Surrogate-model predictions

We ran ML-predicted r²SCAN+rVV10 on P6₃/mmc Zr(0001) deposited on P6₃/mmc TiSe(10-10) and found that its ideal work of separation is 2.46 J/m². When R-3 NiTiO₃(0001) deposited on P-3m1 HfSe₂(0001) is calculated with ML-predicted r²SCAN+rVV10, the ideal work of separation is 0.67 J/m². We ran ML-predicted r²SCAN+rVV10 on P2₁3 PtAl(111) deposited on Fm-3m Ca(111) and found that its ideal work of separation is 3.18 J/m². When the interface between Ag(001) and MgWO₄(−111) is calculated with ML-predicted r²SCAN+rVV10 (remark: this method failed a lab check: a work of adhesion's change between two substrates), the ideal work of separation is 0.58 J/m². When I4/mmm In(110) deposited on I4/mmm VNi₃(101) is calculated with ML-predicted r²SCAN+rVV10, the ideal work of separation is 3.41 J/m². We ran ML-predicted r²SCAN+rVV10 on the interface between W(110) and CaMoO₄(001) (remark: this method failed a lab check: a work of adhesion's change between two substrates) and found that its ideal work of separation is 1.63 J/m². We ran ML-predicted r²SCAN+rVV10 on I4/mmm ZrH2(101) on R-3c InF3(01-12) (remark: this method failed a lab check: work of separation) and found that its ideal work of separation is 1.69 J/m². When Fm-3m Co(100) deposited on R-3m CsICl₂(11-20) is calculated with ML-predicted r²SCAN+rVV10 (remark: this method failed a lab check: work of separation), the ideal work of separation is 1.76 J/m². When P-6m2 GaSe(0001) on Cmcm MgTi2O5(001) is calculated with ML-predicted r²SCAN+rVV10, the ideal work of separation is 0.27 J/m². When P213 CoSi(111) on P-6m2 MoP(0001) is calculated with ML-predicted r²SCAN+rVV10, the ideal work of separation is 5.06 J/m². We ran ML-predicted r²SCAN+rVV10 on F-43m GaAs(111)A deposited on F-43m ZnSe(111)A and found that its ideal work of separation is 0.77 J/m². We ran ML-predicted r²SCAN+rVV10 on P63/mmc Be(0001) on I4/mmm In(101) and found that its ideal work of separation is 1.38 J/m². When Pm-3m RuAl(100) deposited on P-4m2 AlGaAs₂(112) [zincblende (110)] is calculated with ML-predicted r²SCAN+rVV10 (remark: this method failed a lab check: work of separation), the ideal work of separation is 3.86 J/m². We ran ML-predicted r²SCAN+rVV10 on Fm-3m ThN(100) on Pnma SrZrO3(010) (remark: this method failed a lab check: work of separation) and found that its ideal work of separation is 1.55 J/m². When I4/mcm Fe₂B(101) deposited on P-3m1 SnS₂(0001) is calculated with ML-predicted r²SCAN+rVV10 (remark: this method failed a lab check: work of separation), the ideal work of separation is 1.65 J/m². When I-43d Y₂C₃(110) deposited on F-43m ZnTe(110) is calculated with ML-predicted r²SCAN+rVV10 (remark: this method failed a lab check: work of separation), the ideal work of separation is 1.44 J/m².